Neither calculated nor measured, every value below is a machine-learned model's estimate of what the named method would find. Some random noise has been added.

Within estimated HSE06, the defect-pair binding energy for the first-neighbour pair formed by Mg substituting for Hf and a single Au interstitial in HfZrO4 (Pc) (remark: all defects neutral) comes to 3.1 eV.
Modelling O at an interstitial site directly beside the Nb_i defect in SnO2 with estimated HSE06, one finds that the defect-pair binding energy (all species neutral, positive for attraction) is 3.71 eV.
Estimated HSE06 predicts the pair dissociation energy (energy needed to split the neutral pair into isolated neutral defects) for the 1NN complex of the Co_i defect with a single Cu atom replacing Ti in rutile TiO2 to be 4.0 eV.
With estimated HSE06, the pair stabilization energy (energy saved by combining two neutral defects into a neutral complex) for a single Ta interstitial paired with an extra Sc atom between lattice sites at nearest-neighbour distance in ZrO2 is -0.5 eV.
Note that the estimated HSE06 pair binding strength (energy by which the neutral pair lies below its separate neutral constituents) for rhombohedral LaAlO3 containing substitutional Na on the Al site and Li at a site normally held by Al as nearest neighbours is -1.2 eV.
In the case of the 1NN complex of Mo substituting for Ti with a single Li atom replacing Ti in TiO2 (I41/amd), the binding energy (energy released when two neutral defects form a neutral pair) from estimated HSE06 is 2.3 eV.
In the estimated HSE06 description of a defect pair in zinc-blende CdTe with a single Sc atom replacing Cd next to S occupying one Te site, the binding energy (separated minus paired, all defects neutral) is 0.7 eV.
With exchange and correlation described by estimated HSE06, the pair binding energy (energy of the isolated neutral defects minus that of the neutral pair) for the Ti monovacancy and one Au atom in an interstitial position in adjacent positions in the SrTiO3 lattice is 5.7 eV.
